{"formula": "Ti5Ru2O2", "sg": "I4/mmm, #139", "xc": "ML-r2SCAN", "spin polarisation at Fermi level [%]": 5}
{"formula": "Ni2CdF6", "sg": "R3, #146", "xc": "ML-r²SCAN+U", "electron mass (in the ab plane) [m_e]": 0.55}